formula & space group & case & method & remark & ionisation energy [eV] \\
\hline
SrLi$_4$Te$_3$ & Pnma & (101)-oriented surface & ML-DFT-r2SCAN & - & 4.7 \\
Mg$_3$Sb$_2$Se$_6$ & C2/m & (20$\bar{1}$)-oriented surface & ML-DFT-r2SCAN & - & 4.9 \\
silica (SiO$_2$) & C2/c & (100)-oriented surface & ML-DFT-r2SCAN & - & 8.1 \\
Tm$_3$B$_5$O$_{12}$ & Pmna & (001)-oriented surface & ML-DFT-r2SCAN & 4f levels left out & 6.3 \\
K$_5$NaNi$_5$(P$_2$O$_7$)$_4$ & P1 & ($\bar{1}$11)-oriented surface & ML-r2SCAN+U & - & 5.9 \\
Lu$_2$Te$_5$O$_{13}$ & P$\bar{1}$ & (001)-oriented surface & ML-r2SCAN+D4 & - & 5.5 \\
InGeTe$_3$ & P$\bar{3}$1m & (0001)-oriented surface & ML-DFT-r2SCAN & - & 5.6 \\
Pt$_2$GeO$_6$ & P2/m & (101)-oriented surface & ML-DFT-r2SCAN & - & 7.1 \\
LiNi$_2$AuO$_4$ & C2/m & (100)-oriented surface & ML-DFT-r2SCAN & - & 4.8 \\
Ca$_6$In$_3$Sb$_2$PN$_{12}$ & P$\bar{4}$ & (110)-oriented surface & ML-DFT-r2SCAN & - & 3.6 \\
SnCrO$_5$ & P4/nmm & (001)-oriented surface & ML-DFT-r2SCAN & - & 8.5 \\
NiAl$_2$S$_4$ & Pm & (011)-oriented surface & ML-r2SCAN+rVV10 & - & 5.7 \\